# Output of a DFT surrogate for materials that may not exist (not simulated directly)

When Na9TlCl10 [Cmmm] is calculated with ML-r2SCAN+rVV10, the predicted band gap is 4.03 eV.
We ran ML-r2SCAN+U on O$_{4}$Ti$_{2}$V [P4$_{3}$22] and found that its predicted band gap is 0.88 eV.
We ran ML-r2SCAN on Ca7Co20H23 [Cmmm] and found that its predicted band gap is 0.00 eV.
We ran ML-r2SCAN+rVV10 on LaBiS3 [P21] and found that its predicted band gap is 1.56 eV.
We ran ML-r2SCAN on AlHf$_{5}$Mn$_{4}$ [P4/mmm] and found that its predicted band gap is 0.00 eV.
We ran ML-r2SCAN on CsBC8 [P-4m2] and found that its predicted band gap is 0.00 eV.
When B$_{2}$C$_{4}$Co$_{5}$Ti$_{7}$ [P6/mmm] is calculated with ML-r2SCAN, the predicted band gap is 0.00 eV.
When InMg$_{5}$Y$_{12}$ [Immm] is calculated with ML-r2SCAN, the predicted band gap is 0.00 eV.
When Ag$_{2}$Na$_{4}$PSb [Amm2] is calculated with ML-r2SCANh, the predicted band gap is 1.44 eV.
We ran ML-r2SCAN on B$_{16}$HfV$_{15}$ [Pmm2] and found that its predicted band gap is 0.00 eV.
We ran ML-r2SCAN on NbCr2B2 [P63/mmc] and found that its predicted band gap is 0.00 eV.
We ran ML-r2SCAN+rVV10 on selenium hexafluoride [R$\bar{3}$] and found that its predicted band gap is 5.48 eV.